Rough figures, taken from calculations and perturbed at random.

For Br migration by the interstitial mechanism in HfO2 (P21/c, monoclinic, charge +1), the migration energy in the (1 0 0) plane expected from approximate HSE06 hybrid DFT is 1.8 eV.
Here the 3D migration barrier for migration of the Ni_W–Va_W pair in W is given by approximate r2SCAN meta-GGA as 1.5 eV.
Applied to migration of the F_O–Va_O pair in LaAlO3 (R-3c, rhombohedral, q = +3) (remark: The guest and the vacancy have formal charges of one sign, so they may repel, and be kept together only by the definition), approximate r2SCAN meta-GGA gives the 3D migration barrier as about 0.82 eV.
Property: migration energy in the (0 0 1) plane; system: zinc hopping between interstitial positions in ordered In0.5Ga0.5As (P-4m2, ordered zinc-blende, q = +2); approximate HSE06 hybrid DFT value: about 0.33 eV.
For migration of the La_Al–Va_Al pair in Al2O3 (R-3c, corundum, q = -3) (remark: The lowest form has the vacancy as far from the guest as the definition allows, so they may repel, and be kept together only by the definition), approximate r2SCAN meta-GGA gives the 3D migration barrier as about 2.55 eV.
The approximate HSE06 hybrid DFT data give the energy barrier for migration along [0 0 1] for Ge migration by the interstitial mechanism in SiO2 (P3221, α-quartz, charge +2) as 0.21 eV.
Going by approximate r2SCAN meta-GGA, the migration energy in the (1 0 0) plane for hydrogen hopping between interstitial positions in ZrO2 (P21/c, monoclinic, q = +1) should be 0.73 eV.
Approximate HSE06 hybrid DFT puts the migration energy in the (0 0 1) plane for Br migration by the interstitial mechanism in BeO (P63mc, wurtzite, charge +1) at 2.32 eV.
According to approximate r2SCAN meta-GGA, the 3D migration barrier for arsenic hopping between interstitial positions in SiC (F-43m, 3C, q = +1, unpaired electrons: 2) (remark: If the spin changes on the way, to 0 unpaired electrons, the barrier in r2SCAN could be as low as 3.18 eV; If the spin changes on the way, to 0 unpaired electrons, the barrier in HSE06 could be as low as 3.10 eV) equals about 3.56 eV.
For zirconium hopping between interstitial positions in TiO2 (I41/amd, anatase, q = +4), we find the approximate HSE06 hybrid DFT 3D migration barrier to be 1.95 eV.
According to approximate r2SCAN meta-GGA, the 3D migration barrier for migration of the P_N–Va_N pair in ZrN (Fm-3m, rock-salt) equals about 3.73 eV.
For carbon hopping between interstitial positions in AlAs (q = 0, unpaired electrons: 2) (remark: The search reached its limit of time before it had tried every likely hop, so a lower path is likelier than usual; If the spin changes on the way, to 0 unpaired electrons, the barrier in r2SCAN could be as low as 0.93 eV; If the spin changes on the way, to 0 unpaired electrons, the barrier in HSE06 could be as low as 0.80 eV), the approximate HSE06 hybrid DFT 3D migration barrier is about 1.12 eV.
For migration of the Te_As–Va_As pair in BAs (F-43m, zinc-blende, q = -2) (remark: In r2SCAN the search met a form with two or more host atoms on other elements' sites, 8.0 eV under the path's top; The r2SCAN search in 64 sites also met a path whose top is at only about 7.8 eV; The program warned of excitonic_instability at the lowest form or on the highest hop, so an electronic state may not be the lowest), approximate r2SCAN meta-GGA gives the 3D migration barrier as about 8.46 eV.
Evaluating the migration energy in the (0 0 1) plane for migration of the Cl_O–Va_O pair in La2O3 (P-3m1, hexagonal, q = +3) (remark: The guest and the vacancy have formal charges of one sign, so they may repel, and be kept together only by the definition; In r2SCAN a form with the empty site further from the guest, or the host further rearranged, lies up to 0.2 eV below the lowest compact form) with approximate r2SCAN meta-GGA gives 1.11 eV.
We report the approximate HSE06 hybrid DFT migration energy in the (1 0 0) plane for migration of the Cl_O–Va_O pair in ZrO2 (P21/c, monoclinic, q = +1) (remark: At the highest saddle the closed shell isn't the lowest electronic state) as about 2.47 eV.
